* CuAsO3 (space group C2/m), neutral O vacancy: ML-DFT-r2SCAN change of the net moment by a vacancy 0.000 μB